Approximate values: calculated results with some random noise added.

For the migration energy along [0 0 1] for Cu(i) migration in α-quartz germanium oxide (P3_121, trigonal, 2+ charge state, unpaired electrons: 1), the approximate HSE06 value is 0.47 eV.
The approximate HSE06 data give the migration energy (Em) for three-dimensional transport for V(As)-mediated Te(As) diffusion in zinc-blende gallium monoarsenide (F-43m, cubic, 2+ charge state) (remark: The guest and the vacancy have formal charges of one sign, so they may repel, and be kept together only by the definition; The lowest form's or the saddle's largest moves, in the smaller cell and then in HSE06, add up to over 0.8 Å, so HSE06's value is less sure) as about 3.04 eV.
What does approximate r2SCAN give for the migration energy (Em) for three-dimensional transport of N(i) migration in zinc-blende aluminium arsenide (F-43m, cubic, 1- charge state)? 1.87 eV.
[approximate HSE06] The migration energy along [0 1 0] for Mg(i) migration in ordered crystalline indium gallium zinc oxide (P2/m, monoclinic, 2+ charge state) is about 1.30 eV.
Applied to N(i) migration in zinc-blende ZnTe (F-43m, cubic, 1- charge state) (remark: The final single points moved r2SCAN's barrier by +0.13 eV, so it depends on the k-points, or on which electronic state a run finds), approximate r2SCAN gives the migration energy (Em) for three-dimensional transport as 0.85 eV.
Next is Sc migration by the vacancy mechanism in GaAs (F-43m, zinc-blende, on Ga's site, paired with a vacancy of Ga, charge -3), where approximate HSE06 puts the migration energy (Em) for three-dimensional transport at about 2.09 eV.
Note on C(i) migration in bixbyite scandium(III) oxide (Ia-3, cubic, 2- charge state): migration energy (Em) for three-dimensional transport with approximate HSE06 is 1.79 eV.
Question: For V(Si)-mediated O(Si) diffusion in 3C-carborundum (F-43m, cubic, neutral charge state, unpaired electrons: 2) (remark: The search reached its limit of time before it had tried every likely hop, so a lower path is likelier than usual; In r2SCAN the search met a form with two or more host atoms on other elements' sites, 4.7 eV under the path's top; The r2SCAN search in 128 sites also met a path whose top is at only about 6.1 eV; If the spin changes on the way, to 0 unpaired electrons, the barrier in r2SCAN could be as low as 4.90 eV, or lower if opposite spins part; If the spin changes on the way, to 0 unpaired electrons, the barrier in HSE06 could be as low as 5.23 eV, or lower if opposite spins part; In r2SCAN, in the smaller cell, this record's own spin lies at only 5.03 eV at the highest saddle of the path with 0 unpaired electrons), what is the migration energy (Em) for three-dimensional transport in approximate r2SCAN? Answer: about 6.84 eV.
Method: approximate HSE06; property: migration energy (Em) for three-dimensional transport; structure: N migration by the vacancy mechanism in Sc2O3 (Ia-3, bixbyite, on O's site, paired with a vacancy of O, charge -1); value: about 2.9 eV.
With the approximate HSE06 functional, the migration energy (Em) for three-dimensional transport for La(i) migration in ordered zinc-blende Si0.5Ge0.5 (F-43m, cubic, 3+ charge state) (remark: In r2SCAN, at the highest saddle, a mostly empty level lies below the host's valence edge, so the defect may not quite hold this charge there; At the highest saddle the closed shell isn't the lowest electronic state) works out to about 1.09 eV.
Entry for Be(i) migration in rutile germanium oxide (P4_2/mnm, tetragonal, 2+ charge state): approximate r2SCAN migration energy along [0 0 1] = 0.9 eV.
